Learned estimates of DFT results for materials that may not exist.

a-(Al₂O₃)₀.₃₇₅(MgO)₀.₂₆₅(SiO₂)₀.₂₆₅(Y₂O₃)₀.₀₉₆ / ML-r2SCAN+rVV10 (remark: a learned potential made the glass) / Young's modulus: 119 GPa
a-(Y₂O₃)₀.₃₉₅(Al₂O₃)₀.₃₆(WO₃)₀.₂₄₆ / ML-r2SCAN+rVV10 (remark: a learned potential made the glass) / Young's modulus: 108 GPa
amorphous Ta48Hf32Sc17Ge3 oxide / ML-r2SCAN+rVV10 (remark: a learned potential made the glass) / Young's modulus: 114 GPa
a-Sr₃₄La₁₈As₁₂Se₃₆ / ML-r2SCAN+rVV10 (remark: a learned potential made the glass) / Young's modulus: 39.6 GPa
a-(HfO₂)₀.₉₁₃(B₂O₃)₀.₀₈₇ / ML-r2SCAN+rVV10 (remark: a learned potential made the glass) / Young's modulus: 140 GPa
a-(Ta₂O₅)₀.₅₈₇(BaO)₀.₄₁₃ / ML-r2SCAN+rVV10 (remark: a learned potential made the glass) / Young's modulus: 69 GPa
amorphous Ti76Ga14Ta10 oxide / ML-r2SCAN+rVV10 (remark: a learned potential made the glass) / Young's modulus: 118 GPa
a-(La₂O₃)₀.₅₄₁(Al₂O₃)₀.₂₉₄(HfO₂)₀.₁₆₅ / ML-r2SCAN+rVV10 (remark: a learned potential made the glass) / Young's modulus: 92 GPa
a-Ge₂₉Sb₁₆Te₁₂Se₄₃ / ML-r2SCAN+rVV10 (remark: a learned potential made the glass) / Young's modulus: 23.0 GPa
amorphous Sn42Si41Al17 oxide / ML-r2SCAN+rVV10 (remark: a learned potential made the glass) / Young's modulus: 91 GPa
a-Ba₃As₁₆Sb₃Se₇₈ / ML-r2SCAN+rVV10 (remark: a learned potential made the glass) / Young's modulus: 14.0 GPa
amorphous Zr30Hf26Zn25Si19 oxynitride with 9% N / ML-r2SCAN+rVV10 (remark: a learned potential made the glass) / Young's modulus: 121 GPa
a-Ge₈Si₂₉Sb₄₄Te₁₉ / ML-r2SCAN+rVV10 (remark: a learned potential made the glass) / Young's modulus: 38.7 GPa
a-(Y₂O₃)₀.₅₇₅(CaO)₀.₄₂₅ / ML-r2SCAN+rVV10 (remark: a learned potential made the glass) / Young's modulus: 97 GPa
amorphous Bi89Zr6Sr5 oxide / ML-r2SCAN+rVV10 (remark: a learned potential made the glass) / Young's modulus: 42.2 GPa
a-(SiO₂)₀.₇₃₄(La₂O₃)₀.₁₉₆(Al₂O₃)₀.₀₇ / ML-r2SCAN+rVV10 (remark: a learned potential made the glass) / Young's modulus: 74 GPa
a-(ZrO₂)₀.₇₇₄(TiO₂)₀.₁₅₁(In₂O₃)₀.₀₇₅ / ML-r2SCAN+rVV10 (remark: a learned potential made the glass) / Young's modulus: 134 GPa
a-(TiO₂)₀.₄₅₂(La₂O₃)₀.₁₇₄(GeO₂)₀.₂₅₈(P₂O₅)₀.₁₁₆ / ML-r2SCAN+rVV10 (remark: a learned potential made the glass) / Young's modulus: 78 GPa
a-Fe₄₅B₂₈P₂₇ / ML-DFT (r2SCAN) (remark: a learned potential made the glass; the modulus is about 15% above a fully relaxed glass's) / Young's modulus: 178 GPa
a-Co₆₀Si₂₃B₁₇ / ML-DFT (r2SCAN) (remark: a learned potential made the glass; the modulus is about 15% above a fully relaxed glass's) / Young's modulus: 195 GPa
a-W₂₀Si₂₉Se₅₁ / ML-r2SCAN+rVV10 (remark: a learned potential made the glass) / Young's modulus: 35.0 GPa
a-(Lu₂O₃)₀.₅₂₇(BaO)₀.₃₀₅(HfO₂)₀.₁₆₈ / ML-r2SCAN+rVV10 (remark: a learned potential made the glass) / Young's modulus: 92 GPa
amorphous Mg53Zr26Ba21 oxide / ML-r2SCAN+rVV10 (remark: a learned potential made the glass) / Young's modulus: 91 GPa
a-(Al₂O₃)₀.₆₁₃(HfO₂)₀.₂₅₈(ZrO₂)₀.₁₂₉ / ML-r2SCAN+rVV10 (remark: a learned potential made the glass) / Young's modulus: 157 GPa
a-(GeO₂)₀.₇₅(SiO₂)₀.₁₇(TeO₂)₀.₀₈ / ML-r2SCAN+rVV10 (remark: a learned potential made the glass) / Young's modulus: 46.7 GPa
amorphous Zr68Y25Ti7 / ML-DFT (r2SCAN) (remark: a learned potential made the glass; the modulus is about 15% above a fully relaxed glass's) / Young's modulus: 54 GPa
amorphous Ge74In17Zn9 oxide / ML-r2SCAN+rVV10 (remark: a learned potential made the glass) / Young's modulus: 65 GPa
amorphous W₆₇Zr₃₃ alloy / ML-DFT (r2SCAN) (remark: a learned potential made the glass; the modulus is about 15% above a fully relaxed glass's) / Young's modulus: 138 GPa
amorphous Ta59Al29Si12 oxide / ML-r2SCAN+rVV10 (remark: a learned potential made the glass) / Young's modulus: 91 GPa
a-Si₁₆As₅₆Se₂₈ / ML-r2SCAN+rVV10 (remark: a learned potential made the glass) / Young's modulus: 21.1 GPa
amorphous Co41Fe37B15Ta7 / ML-DFT (r2SCAN) (remark: a learned potential made the glass; the modulus is about 15% above a fully relaxed glass's) / Young's modulus: 172 GPa
amorphous Ni₆₃Co₂₄Hf₁₃ alloy / ML-DFT (r2SCAN) (remark: a learned potential made the glass; the modulus is about 15% above a fully relaxed glass's) / Young's modulus: 135 GPa